Learned estimates of DFT results for known or invented materials

BaTe₂F₁₀ [C2/c]; ML-r²SCAN and r²SCAN+rVV10; static εr 9.0
Sr2MgTeO6 [I222]; ML-PBEsol+U; static εr 14.9
Al₂OSe₂ [P6mm]; ML-r2SCAN; static εr 8.1
TlSCl [Pnma]; ML-r²SCAN and r²SCAN+rVV10; static εr 21.8
TaTiFeO₆ [Ccc2]; ML-r²SCAN+U and HSE06; static εr 59.4
Ca₄TeSe₂S [I4̄2m]; ML-r²SCAN and r²SCAN+rVV10; static εr 7.3
SnAl₃ZnP₅ [P1]; ML-r²SCAN and HSE06; static εr 10.2
SrOHBr [Pnma]; ML-r2SCAN; static εr 7.7
SnAgLa₃Se₇ [P6₃]; ML-r²SCAN and r²SCAN+rVV10; static εr 17.0
PaLiGeS₄ [Imma]; ML-r2SCAN; static εr 32.1
KCs₇Cl₈ [P1̄]; ML-r²SCAN and r²SCAN+rVV10; static εr 5.53
Cu(NO4)H [P-1]; ML-r²SCAN+U and HSE06; static εr 5.44
Nd7SiBi7O23 [P-1]; ML-r2SCAN; static εr 24.5
CdZnMg₂Se₄ [P2₁]; ML-r²SCAN and r²SCAN+rVV10; static εr 7.9
CdBe2O3 [Cc]; ML-B3LYP; static εr 9.2
MgAs₂O₆ [C2/m]; ML-r²SCAN and HSE06; static εr 9.6
TiZr₂O₆ [Pbcn]; ML-HSEsol; static εr 36.1
HgNa₂SiO₄ [I4̄2m]; ML-r2SCAN; static εr 9.4
AuHgI₂ [Ibam]; ML-HSEsol; static εr 10.5
WCoHoLiN₄ [Pc]; ML-r2SCAN; static εr 14.6
Ta₂ScO₆ [Cm]; ML-r²SCAN+U and HSE06; static εr 34.1
ZrO₄C [C2/m]; ML-r²SCAN+U and HSE06; static εr 10.0
CaAl₂At₈ [Ima2]; ML-r2SCAN; static εr 7.1
MgVSi2O6 [C2/c]; ML-r²SCAN+U and HSE06; static εr 6.6
Mn₂CaSr₃TeO₁₁ [P3̄1c]; ML-r²SCAN+U and HSE06; static εr 14.8
La₂SrSe₄ [I4̄2d]; ML-r²SCAN and r²SCAN+rVV10; static εr 18.9
Fe₄Au₃ScO₁₂ [Im3̄]; ML-r²SCAN+U and HSE06; static εr 28.2
In₂SeS [R3m]; ML-r2SCAN; static εr 9.6
Sn₃Ce₂As₅O₂₀F₅ [P1]; ML-r2SCAN; static εr 11.1
RbNi4(PO4)3 [Pnnm]; ML-r²SCAN+U and HSE06; static εr 7.0
BaAs(GaO3)2 [R-3]; ML-r²SCAN+U and HSE06; static εr 14.6
MgIn2SeO3 [P1]; ML-r²SCAN and r²SCAN+rVV10; static εr 10.4